Surrogate-model predictions

Q: What does estimated HSE06 give for the complex formed by As on the O site and F at an interstitial site in bixbyite indium sesquioxide?
A: The E_b (As_O′ + F_i′ -> (As_O-F_i)′′, energy cost of separating the pair) is -0.04 eV.

Q: What does estimated HSE06 give for Sc on Si's site next to interstitial Be in 4H-SiC in P63mc (remark: shallow levels aren't counted)?
A: The transition level (−1/+1) above E_v is 2.7 eV.

Task: estimate the ML-HSE06 result for the complex formed by Cu at an interstitial site and Li at an interstitial site in baddeleyite-type hafnium dioxide.
Answer: E_b (Fermi energy at mid-gap, energy cost of separating the pair) 0.01 eV

Task: estimate the ML-predicted r²SCAN result for S_i diffusion in bulk 2H-tungsten diselenide (q = +2).
Answer: migration barrier 1.18 eV

Q: What does estimated HSE06 give for the complex formed by F on the N site and a Ga interstitial in gallium(III) nitride (GaN)?
A: The E_b (F_N× + Ga_i• + 2 e⁻ -> (F_N-Ga_i)′, energy cost of separating the pair) is 2.03 eV.

Q: What does surrogate HSE06 give for the complex formed by Be on the Zn site and Co at an interstitial site in zinc(II) selenide (ZnSe)?
A: The E_b (Be_Zn× + Co_i•• -> (Be_Zn-Co_i)••, energy cost of separating the pair) is 0.21 eV.

Q: What does ML-r²SCAN give for H migration by the interstitial mechanism in Pt in Fm-3m (fcc)?
A: The migration barrier is 0.53 eV.

Q: What does ML-predicted HSE06 give for the complex formed by Be at an interstitial site and a N interstitial in beta-silicon nitride in P63/m, hexagonal?
A: The E_b (Be_i• + N_i′ -> (Be_i-N_i)×, energy cost of separating the pair) is 3.99 eV.

Q: What does ML-predicted r²SCAN give for Co_i diffusion in cadmium telluride (CdTe) (q = +2)?
A: The migration barrier is 0.45 eV.

Q: What does estimated HSE06 give for the complex formed by Na on the Ga site and Si on the Ga site in gallium(III) phosphide (GaP)?
A: The E_b (Fermi energy at mid-gap, energy cost of separating the pair) is 0.82 eV.

Task: estimate the ML-r²SCAN result for diffusion of Zr-site Si via Zr vacancies in tetragonal zirconium oxide (q = -4).
Answer: migration barrier 3.2 eV

Task: estimate the ML-r²SCAN result for Ti_i diffusion in aluminum nitride (AlN) (q = +3).
Answer: migration barrier 2.17 eV

Task: estimate the surrogate HSE06 result for the complex formed by B on the La site and H at an interstitial site in hexagonal lanthanum(III) oxide in P-3m1, trigonal (remark: shallow levels aren't counted).
Answer: transition level (−1/+1) above E_v 3.36 eV

Task: estimate the estimated HSE06 result for the complex formed by B on the Hf site and W on the Hf site in ordered Hf0.5Zr0.5O2 in Pc, monoclinic (long-range-ordered alloy) (remark: shallow levels aren't counted).
Answer: double acceptor level (−2/−1) above E_v 4.84 eV

Task: estimate the ML-HSE06 result for the complex formed by Al on the Mo site and Li on the Mo site in 2H-molybdenum(IV) sulfide in P63/mmc, hexagonal.
Answer: E_b (Al_Mo′ + Li_Mo′ -> (Al_Mo-Li_Mo)′′, energy cost of separating the pair) 0.68 eV

Q: What does surrogate HSE06 give for the complex formed by La on the Mg site and Zn on the Mg site in magnesia (MgO)?
A: The E_b (Fermi energy at the valence band edge, energy cost of separating the pair) is -0.36 eV.

Task: estimate the ML-predicted HSE06 result for the complex formed by Mg on the B site and Fe at an interstitial site in hexagonal boron nitride.
Answer: E_b (Fermi energy at mid-gap, energy cost of separating the pair) 2.22 eV

Q: What does ML-HSE06 give for Si on Al's site next to W on Al's site in alpha-Al2O3 in R-3c (remark: shallow levels aren't counted)?
A: The triple acceptor level (−3/−2) above E_v is 7.62 eV.

Q: What does ML-estimated HSE06 give for the complex formed by the vacancy and Ni at an interstitial site in carbon (C) in Fd-3m, cubic?
A: The E_b (Fermi energy at the conduction band edge, energy cost of separating the pair) is 5.5 eV.

Task: estimate the ML-predicted HSE06 result for the complex formed by Ta on the Si site and Ni at an interstitial site in zinc-blende Si0.5Ge0.5 in F-43m, cubic (long-range-ordered alloy).
Answer: E_b (Fermi energy at mid-gap, energy cost of separating the pair) 0.23 eV

Q: What does ML-HSE06 give for the complex formed by W on the Ti site and H at an interstitial site in anatase titania (remark: shallow levels aren't counted)?
A: The double donor level (+1/+2) above E_v is 3.42 eV.

Q: What does ML-HSE06 give for the complex formed by a Ga antisite on the As site and vanadium at an interstitial site in gallium(III) arsenide (GaAs)?
A: The E_b (Fermi energy at mid-gap, energy cost of separating the pair) is 1.55 eV.

Task: estimate the ML-HSE06 result for the complex formed by Te on the O site and a Si-site vacancy in low quartz (silicon dioxide).
Answer: E_b (Te_O× + V_Si′ -> (Te_O-V_Si)′, energy cost of separating the pair) 7.38 eV

Q: What does ML-predicted HSE06 give for the complex formed by As on the O site and Y on the Zn site in zinc(II) oxide (ZnO) (remark: shallow levels aren't counted)?
A: The donor level (0/+1) above E_v is 1.1 eV.